crystal; symmetry; theory; predicted energy gap [eV]
Li₈Sb₂Te; Immm, no. 71; ML-HSE06; 1.42
ScNbMnTi; P1̄, no. 2; ML-HSE06; 0.00
IrCoNb₂Ge₂; Cmce, no. 64; ML-DD-r2SCANH with spin-orbit coupling; 0.60
SbVTe₄; R3̄, no. 148; ML-HSE06; 0.00